This document contains no calculations or measurements, only machine-learned estimates of what each named method would give. Some random noise has been added.

In the case of the Ba(110)/Y-terminated YB2(11-21) (aluminium diboride structure) interface after the addition of a sheet density of 5.4e14 H atoms per cm² (remark: not checked against measurements), the work of separation from ML-DFT (r2SCAN) is 0.90 J/m^2.
Q: What is the ML-hybrid DFT (HSE06) binding energy (positive if they attract) (between neutral defects) for a Bi_O-Co_Zr pair in monoclinic zirconium(IV) oxide? A: 5.11 eV.
This section concerns an interface between TaS2 and Si(100) containing the C_Si substitutional defect (remark: an idealized interface), whose bulk-to-interface transfer energy (dopant energy at the best interface site minus that in the semiconductor) in ML-DFT (r2SCAN) is -0.55 eV.
For one W atom in an interstitial position at the interface between TiIr and Si(100) (remark: an idealized interface), we find the ML-DFT (r2SCAN) best-site segregation energy (interface minus semiconductor interior) to be about -2.8 eV.
Our ML-DFT (r2SCAN) estimate of the solute segregation energy (energy with the dopant at its preferred interface site less that with it in the semiconductor) for the vanadium interstitial at the boundary between SiGe(110) and a film of RhGe (remark: an idealized interface) is -1.30 eV.
System: the complex formed by a nitrogen interstitial defect and tin replacing silicon ($\mathrm{N_{i}}$–$\mathrm{Sn_{Si}}$) in zinc-blende SiC; functional: ML-hybrid DFT (HSE06); E$_{b}$ (neutral pair from neutral constituents, energy cost of separating the pair): about 0.7 eV.
Result for Fe at an interstitial site at the interface of ScRh3 on Si(100) (remark: an idealized interface), ML-DFT (r2SCAN) level, energy of segregation (dopant at the optimal interface site minus dopant in the semiconductor): -2.1 eV.
We consider the W_i–Cd_Si complex in 4H-SiC, for which the ML-hybrid DFT (HSE06) binding energy (neutral defects, positive = bound) is 3.8 eV.
This section concerns the NiAl(110)/TaN(110) (rock salt structure) interface with N impurities at 2.4e14 cm⁻² (remark: not checked against measurements), whose separation energy per unit area (after relaxation, impurity kept on the side that minimizes the energy) in ML-DFT (r2SCAN) is 2.3 J/m^2.
For reference, the ML-r2SCAN+rVV10 relaxed work of adhesion for CuPd(110) on Hf-terminated SrHfO3(101) (orthorhombic perovskite structure) with F at 13.6 atoms per nm² trapped beneath the film (remark: this method failed a lab check: a work of adhesion's change between two substrates) is 1.6 J/m^2.
